Estimated by a model fitted to DFT

compound  space group  system  method  remark  result
3C-SiC  -  complex of a C vacancy and an extra, interstitial F atom  ML-estimated HSE06  -  binding energy of the complex formed via v_C(+2) + F_i(-1) → v_C–F_i(+1) 2.59 eV
zinc-blende GaSb  F-43m  In-on-Ga substitution in the first coordination shell of Te occupying one Sb site  ML-HSE06  -  complex binding energy with E_F at mid-gap 0.09 eV
zinc-blende GaP  -  Si(i) with charge -2  ML-r2SCAN  -  migration energy 0.97 eV
alpha-Al2O3  -  complex of a Cu_Al substitution and strontium in place of one aluminum atom  ML-HSE06  -  energy lowering upon pairing, Cu_Al(0) + Sr_Al(0) → Cu_Al–Sr_Al(0) 1.13 eV
wurtzite AlN  P63mc  nearest-neighbor pair of a H interstitial and Ag in place of one Al atom  ML-predicted HSE06  -  binding energy of the complex formed via Ag_Al(-2) + H_i(-1) → Ag_Al–H_i(-3) -0.75 eV
monoclinic ZrO2  -  Nb_Zr-P_O pair  ML-estimated HSE06  shallow levels aren't counted  thermodynamic 0/-1 level above the valence band 4.13 eV
zinc-blende CdTe  -  F on the Te site paired with Si replacing a Cd atom  surrogate HSE06  shallow levels aren't counted  thermodynamic charge transition level (+1/-1) from the valence band 1.45 eV
crystalline InGaZnO4, with Ga and Zn ordered in rows  -  B on Ga's site next to a vacancy of In  surrogate HSE06  shallow levels aren't counted  E(0/-2) − E_VBM 1.36 eV
zinc-blende ZnS  -  substitutional Cd on the Zn site with the Ge-on-Zn substitution as its nearest neighbour  ML-estimated HSE06  -  binding energy (positive if they attract) (Fermi level at mid-gap) 0.17 eV
beta-Si3N4  -  Hf on Si's site next to interstitial Na  surrogate HSE06  shallow levels aren't counted  thermodynamic +1/0 level above the valence band 3.96 eV
wurtzite ZnO  -  substitutional manganese on the zinc sublattice paired with an yttrium atom occupying a zinc site  ML-estimated HSE06  shallow levels aren't counted  thermodynamic charge transition level (+2/+1) from the valence band 0.51 eV
diamond  -  Ag atom occupying a C site next to a Na_i interstitial  ML-estimated HSE06  -  binding energy of the pair in charge state +1 1.84 eV
monoclinic HfO2  -  Li_Hf-Ni_i complex  ML-HSE06  -  energy gain upon Li_Hf(-1) + Ni_i(+2) → Li_Hf–Ni_i(+1) 2.47 eV
Y2O3  Ia-3  Sr migration by the vacancy mechanism, bixbyite, on Y's site, paired with a vacancy of Y, charge -4  ML-predicted HSE06  -  migration barrier 2.75 eV
diamond cubic Si  -  I_Si substitution beside Bi replacing a Si atom  ML-estimated HSE06  -  E_B (neutral) 1 eV
wurtzite GaN  -  Y on Ga's site next to interstitial Be  estimated HSE06  -  energy gain upon Y_Ga(0) + Be_i(+2) → Y_Ga–Be_i(+2) 0.37 eV
cubic Sc2O3  Ia-3  Si on O's site next to interstitial Mn  ML-HSE06  -  fixed-charge binding energy (q = +2) 1.62 eV
cuprite Cu2O  -  C on O's site next to a vacancy of O  ML-HSE06  -  defect-pair binding energy for C_O(0) + v_O(0) → C_O–v_O(0) 0.28 eV
HfSiO4  I41/amd  Ni_i in the +1 charge state, zircon-type  surrogate HSE06  -  hopping barrier for long-range diffusion 0.44 eV
rhombohedral LiTaO3  -  B in interstitial configuration [+1]  surrogate r2SCAN  -  migration barrier 1.2 eV
bixbyite In2O3  Ia-3  Na on the In site next to an extra, interstitial H atom  surrogate HSE06  -  binding energy evaluated at the host's own trapped hole's level 0.54 eV
alpha-quartz SiO2  P3221  complex of Be on the Si site and a Na interstitial  estimated HSE06  shallow levels aren't counted  transition level below conduction band (+1/0) 6.87 eV
YF3  Pnma  Co migration by the interstitial mechanism, orthorhombic, charge +3  ML-estimated HSE06  -  activation energy for migration 1.89 eV
tetragonal SrTiO3  -  vacant Ti site beside C substituting for O  surrogate HSE06  -  binding energy (Fermi level at the host's own trapped hole's level) 1.48 eV